Machine-learning estimates, not calculations

orthorhombic Pb3O4(100) with a bcc Ta(100) overlayer by ML-predicted r2SCAN+rVV10 (remark: this method failed a lab check: work of separation) → work of separation W_sep 4.29 J m-2